# Properties predicted by machine learning for real and hypothetical materials

| Crystal | Symmetry | System | Method | Remark | Result |
|---|---|---|---|---|---|
| ordered Sr3.5Ca0.5Zn7NiP8 | P-1 | - | ML-r2SCAN | - | static dielectric constant ε_0 22.8 |
| Ni3Ge on In2AsP(110) | - | - | ML-r2SCAN with HSE06 band edges | this method failed a lab check | n-type SBH -0.09 eV |
| P63mc GaN(11-20) with a R-3m CuAlO2(01-12) overlayer | - | - | ML-r2SCAN+rVV10 | this method failed a lab check | interface separation energy 1.56 J m-2 |
| Ni3Ge2S2 | R-3m | S migration by the vacancy mechanism, path: the easiest | ML-r2SCAN on a learned potential's paths | - | migration barrier 1.63 eV |
| IrPd6Ni | P4/mmm | - | ML-r2SCAN | - | Drude plasma frequency 4.83 eV |
| GePN3 | Cc | (010)-oriented surface | ML-r2SCAN | - | VBM depth below vacuum 6.46 eV |
| W7NiY16O48 | P1 | missing W atom (V_W), at the chemical potential limit most favorable to the defect | ML-r2SCAN with HSE06 band edges | further charges may be stable | defect formation energy at mid-gap 6.15 eV |
| Li3MnN2 | Cmcm | neutral Mn vacancy, Mn-rich | ML-r2SCAN | - | defect formation enthalpy ΔH_f 2.94 eV |
| NiScSi2 | Cmcm | (130)-oriented surface | ML-r2SCAN | - | work function Φ 4.30 eV |
| interface between Sr(001) and BiOCl(001) | - | - | ML-r2SCAN+rVV10 with HSE06 band edges | - | n-type SBH -0.18 eV |
| CsGa3Sb4 | Imma | - | ML-HSE06 | - | high-frequency relative permittivity 13.5 |
| Ru3Mo4V5NbTh | Cmc21 | - | ML-PBEsol | - | room-temperature resistivity 40.1 μΩ-cm |
| P63/mmc MoSe2(0001)/P-3m1 La2O2S(0001) heterostructure, coincidence cell 2 | - | - | ML-r2SCAN+rVV10 with HSE06 band edges | - | valence-band edge of MoSe2 above that of La2O2S 0.44 eV |
| ZrNi2Ga/GaAs(100) contact | - | - | ML-r2SCAN with HSE06 band edges | this method failed a lab check | n-type SBH 0.47 eV |
| LaTe on AlGaN2(0001) | - | - | ML-r2SCAN with HSE06 band edges | this method failed a lab check | n-type SBH 0.47 eV |
| WB2/ZnO(0001) contact | - | - | ML-r2SCAN with HSE06 band edges | this method failed a lab check | n-type SBH -0.44 eV |
| Sr3AsCoO6 | R-3c | absolute temperature 300 K | ML-r2SCAN | - | κ_L (isotopically pure) 3.7 W/(m·K) |
| SiAsTeSe glass (atomic ratio Si:As:Te:Se = 12:8:18:62) | - | - | ML-HSE06 | a learned potential made the glass | predicted bandgap without tail states 2.00 eV |
| Al–Si–B–O glass (16.9 at.% Al, 16.5 at.% Si, 3.3 at.% B and 63.3 at.% O) | - | - | ML-r2SCAN+rVV10 | a learned potential made the glass | energy of formation -3.00 eV/atom |
| amorphous Si50Sr23Mg21Sc6 oxynitride with 28% N | - | - | an ML model of a learned potential | - | ρ 3.30 g/cm³ |
| La8RhPt2 | C2/m | - | ML-r2SCAN | - | modulus of rigidity 13.8 GPa |
| Ta–Ge–Nb–Ti–O glass (16.5 at.% Ta, 7.2 at.% Ge, 3.9 at.% Nb, 2.4 at.% Ti and 70.1 at.% O) | - | - | ML-r2SCAN | a learned potential made the glass | static dielectric constant 15.6 |
| Pd3NiO6 | R3 | - | ML-r2SCAN+U | - | electron effective mass 1.75 m0 |
| NiPS4 | P-1 | - | ML-r2SCAN | - | static dielectric constant ε_0 7.0 |
| Zr2CO | R-3m | (01-18) surface | ML-RPBE | - | E_ads of OH (RPBE) -1.65 eV |
| CaY5Mg4 | P4/mmm | - | ML-r2SCAN | - | bulk modulus B_0 37.8 GPa |
| andalusite (Al2SiO5) | - | Hf replacing Al (Hf_Al) | ML-r2SCAN with HSE06 band edges | further charges may be stable | ε(0/1-) − E_v 6.35 eV |
| ordered Mg0.5Cd0.5CSNCl | P21/c | absolute temperature 300 K | ML-r2SCAN | - | κ_L (isotopically pure) 0.99 W/(m·K) |
| SiAsTeSe glass (atomic ratio Si:As:Te:Se = 25:23:12:40) | - | - | ML-r2SCAN | a learned potential made the glass | static dielectric constant 8.5 |
| V4Si2CGa | P-3m1 | - | ML-r2SCAN | - | ΔH_f -0.50 eV/atom |
| crystalline Zn3Al/a-ZrO2 stack, with 4.5 O/nm² at the interface | - | - | ML-r2SCAN | a learned potential made the glass | ideal work of separation with unrelaxed surfaces 3.45 J m-2 |
| a-SiO2/a-HfO2 heterostructure with a ternary oxide interlayer of 75 cation% Ga and 25 cation% Li | - | - | ML-r2SCAN | a learned potential made the glass; this method failed a lab check; the HfO2 is largely crystalline | ΔVt -0.296 V |